These calculated values have been blurred a little, so none is exact

approximate HSE06 gives Li on Ga's site next to interstitial Li in wurtzite GaN (P63mc) a trap level E$_{t}$ − E$_{v}$ (+/0) of -0.04 eV.
approximate HSE06 predicts that an Al atom occupying a Hf lattice site next to an Al atom occupying a Hf lattice site in ferroelectric orthorhombic HfO$_{2}$ has a pairing energy for Al$_\text{Hf}^{-}$ + Al$_\text{Hf}^{-}$ -> (Al$_\text{Hf}$-Al$_\text{Hf}$)$^{2-}$ (isolated defects minus complex) of 0.44 eV.
approximate HSE06 predicts that Nb on Zr's site next to Sr on Zr's site in monoclinic ZrO2 (P21/c) (remark: the host may rearrange around Nb_Zr–Sr_Zr(+1); the host may rearrange around Sr_Zr(0)) has a pairing energy for Nb$_\text{Zr}^{+}$ + Sr$_\text{Zr}^{0}$ -> (Nb$_\text{Zr}$-Sr$_\text{Zr}$)$^{+}$ (isolated defects minus complex) of 0.08 eV.
approximate HSE06 predicts that the O self-interstitial next to an Y atom occupying an Al lattice site in alpha-Al$_{2}$O$_{3}$ has a pairing energy for Y$_\text{Al}^{0}$ + O$_\text{i}^{0}$ -> (Y$_\text{Al}$-O$_\text{i}$)$^{0}$ (isolated defects minus complex) of 0.35 eV.
approximate HSE06 gives a Li atom occupying a Ga lattice site next to a F atom occupying an O lattice site in beta-Ga$_{2}$O$_{3}$ a pairing energy for F$_\text{O}^{+}$ + Li$_\text{Ga}^{-}$ -> (F$_\text{O}$-Li$_\text{Ga}$)$^{0}$ (isolated defects minus complex) of 1.33 eV.
approximate r2SCAN predicts that Zr migration by the interstitial mechanism in SiC (P63mc) (4H, charge 0, unpaired electrons: 2) (remark: If the spin changes on the way, to 0 unpaired electrons, the barrier in r2SCAN could be as low as 1.45 eV; If the spin changes on the way, to 0 unpaired electrons, the barrier in HSE06 could be as low as 1.50 eV) has an E$_{m}$ in the (0 0 1) plane of 2.82 eV.